Neural-network predictions for materials that may not exist:

ML-r2SCAN0, of the electrons alone, at long wavelengths run on Ba3Ga4O9 (R3) finished: Δn = 0.017
ML-hybrid DFT (HSE06) run on BaCdOS (P63mc) finished: Δn = 0.130
ML-DFT (r2SCAN) run on barium hexafluorostannate (BaSnF6) (Cccm) finished: Δn = 0.023
ML-hybrid DFT (HSE06) run on LiInS2 (R-3m) finished: Δn = 0.178
ML-hybrid DFT (HSE06) run on strontium boroarsenate (SrBAsO5) (P3121) finished: Δn = 0.026
ML-hybrid DFT (HSE06) run on InTiTaO6 (P-31c) finished: Δn = 0.233
ML-DFT (r2SCAN) run on Ho2SiO4Te (Pbcm) finished: Δn = 0.075
ML-hybrid DFT (HSE06) run on Au3CoS6 (P-1) finished: Δn = 1.204
ML-DFT (r2SCAN) run on MnAlOP (Pca21) finished: Δn = 0.284
ML-hybrid DFT (HSE06) run on AgPb(CO3)F (P-6m2) finished: Δn = 0.159
ML-r2SCAN and r2SCAN+rVV10 run on RaV2O2F8 (P-1) finished: Δn = 0.098
ML-DFT (r2SCAN) run on Sr4V4FeB3O20 (P3221) finished: Δn = 0.054